Estimated by a model fitted to DFT

Q: What does ML-HSE06 give for the Nb_Si-V_O pair in quartz (SiO2) (P3221) (remark: shallow levels aren't counted)?
A: The +1/0 ionization level above the VBM is 4.33 eV.

Task: estimate the estimated r2SCAN result for Te on interstitial sites, q = 0 in HfO2 (Pca21) (polar orthorhombic).
Answer: energy barrier for diffusion (excluding formation) 1.14 eV

Q: What does ML-estimated HSE06 give for a complex of N at a site normally held by Si and an extra Na atom between lattice sites at nearest-neighbour separation in silicon?
A: The binding energy, neutral complex from neutral partners is 1.38 eV.

Task: estimate the ML-estimated r2SCAN result for vacancy-mediated Cu_Si (V_Si partner) in fluorite-type NiSi2.
Answer: migration barrier 1.66 eV

Q: What does estimated HSE06 give for interstitial Cl next to interstitial Co in zinc-blende GaAs?
A: The binding energy with the Fermi level at the valence band's top is 0.04 eV.

Task: estimate the estimated HSE06 result for the 1NN complex of a single Sc atom replacing C with the C monovacancy in β-SiC (remark: shallow levels aren't counted).
Answer: +3/+2 transition level relative to the CBM (downward) 1.94 eV

Task: estimate the ML-HSE06 result for a complex of substitutional zirconium on the hafnium sublattice and interstitial copper in zircon-type HfSiO4.
Answer: binding energy (positive if they attract) (Fermi level at the valence band's top) 0.08 eV

Q: What does ML-estimated HSE06 give for Ti at a site normally held by Ge immediately neighbouring a vacant Ge site in rutile GeO2?
A: The binding energy when E_F lies at mid-gap is 0.56 eV.

Q: What does estimated HSE06 give for a complex of Ge in place of one La atom and Sc replacing a La atom in rhombohedral LaAlO3 (remark: shallow levels aren't counted)?
A: The thermodynamic +1/-1 level above the valence band is 3.55 eV.

Q: What does estimated HSE06 give for silver on the germanium site paired with palladium substituting for germanium in diamond-cubic Ge (remark: shallow levels aren't counted)?
A: The (-1/-2) level measured from the valence band maximum is 0.61 eV.

Q: What does ML-predicted HSE06 give for Be on Zr's site next to Cd on Zr's site in baddeleyite (ZrO2) (remark: shallow levels aren't counted)?
A: The E(-2/-4) − E_VBM is 2.05 eV.

Q: What does ML-estimated HSE06 give for N occupying one O site adjacent to the Cr_i defect in HfZrO4 (Pc) (an ordered alloy) (remark: shallow levels aren't counted)?
A: The location of ε(+3/+2) above the valence band edge is 1.68 eV.

Task: estimate the ML-HSE06 result for a nearest-neighbor pair of a C_i interstitial and a Ti atom occupying a W site in 2H-WSe2.
Answer: fixed-charge binding energy for Ti_W(-2) + C_i(+2) → Ti_W–C_i(0) 2.23 eV

Task: estimate the ML-HSE06 result for silicon in place of one yttrium atom next to an extra, interstitial nickel atom in bixbyite Y2O3.
Answer: binding energy, neutral complex from neutral partners 1.27 eV

Task: estimate the surrogate HSE06 result for the Ca_Ti-H_i pair in anatase TiO2.
Answer: binding energy (positive if they attract) (Ca_Ti(-2) + H_i(+1) → Ca_Ti–H_i(-1)) 0.24 eV

Task: estimate the ML-HSE06 result for a Fe_i interstitial beside lithium at a cerium site in ceria (CeO2).
Answer: stabilization energy of the pair in Li_Ce(-3) + Fe_i(+2) → Li_Ce–Fe_i(-1) 2.23 eV

Q: What does ML-estimated HSE06 give for a single I atom replacing N next to a vacant N site in wurtzite GaN (P63mc) (remark: shallow levels aren't counted)?
A: The E_C − ε(+1/0) is 0.13 eV.

Task: estimate the ML-HSE06 result for the As_O-V_N pair in sinoite (Si2N2O) (remark: shallow levels aren't counted).
Answer: +1/0 ionization level above the VBM 1.84 eV

Q: What does estimated HSE06 give for the F_i defect adjacent to Al substituting for Zn in wurtzite ZnO (P63mc) (remark: shallow levels aren't counted)?
A: The +1/0 level relative to the VBM is 0.07 eV.

Task: estimate the ML-predicted HSE06 result for the first-neighbour pair formed by one Ca atom in place of a host Al atom and Mo substituting for Al in α-Al2O3 (remark: shallow levels aren't counted).
Answer: transition level above valence band (-2/-3) 7.98 eV

Q: What does ML-estimated r2SCAN give for In migration by the vacancy mechanism in Au (Fm-3m) (fcc, on Au's site, paired with a vacancy of Au)?
A: The rate-limiting migration barrier is 1.1 eV.

Task: estimate the estimated HSE06 result for the nearest-neighbour pair of the C-on-O substitution and a single Ga atom replacing La in A-La2O3.
Answer: pair binding energy at total charge -4 0.11 eV

Q: What does ML-estimated HSE06 give for the 1NN complex of the Ag-on-Mg substitution with Ag on the Mg sublattice in rock-salt MgO?
A: The energy released by the reaction Ag_Mg(-1) + Ag_Mg(-1) → Ag_Mg–Ag_Mg(-2) is -0.34 eV.

Q: What does ML-estimated r2SCAN give for the Ge_Cd-V_Cd pair, q = 0 in CdTe (zinc-blende)?
A: The rate-limiting migration barrier is 1.71 eV.

Task: estimate the ML-predicted HSE06 result for the Sn-on-Si substitution paired with the Mn interstitial at nearest-neighbour distance in β-Si3N4 (remark: shallow levels aren't counted).
Answer: ε(+3/+2) above the valence band maximum 0.09 eV

Task: estimate the ML-estimated r2SCAN result for F atom at an interstitial site in the -1 charge state in bixbyite Sc2O3.
Answer: kinetic barrier to long-range diffusion 1.72 eV

Q: What does ML-predicted r2SCAN give for Ca_B with a neighbouring V_B in the -4 charge state in BN (F-43m) (zinc-blende)?
A: The kinetic barrier to long-range diffusion is 3.48 eV.

Task: estimate the ML-HSE06 result for the Ni interstitial and the N_i defect side by side in monoclinic Ga2O3.
Answer: complex binding energy for total charge +2 0.38 eV

Task: estimate the ML-HSE06 result for the F_O-Nb_In complex in crystalline InGaZnO4, with Ga and Zn ordered in rows.
Answer: binding energy (positive if they attract) (between neutral defects) -0.61 eV

Q: What does ML-predicted HSE06 give for the 1NN complex of Ga substituting for Sb with one Al atom in place of a host Ga atom in zinc-blende GaSb (remark: shallow levels aren't counted)?
A: The -1/-2 level, VBM-referenced is 0.31 eV.

Q: What does surrogate HSE06 give for a lutetium atom occupying a titanium site beside a Cd_Sr substitution in tetragonal SrTiO3 (I4/mcm) (remark: shallow levels aren't counted)?
A: The transition level for 0/-1 relative to the VBM is 0.46 eV.

Q: What does ML-estimated HSE06 give for the F_P-Na_i pair in zinc-blende GaP (remark: shallow levels aren't counted)?
A: The transition level above valence band (+1/-1) is 1.48 eV.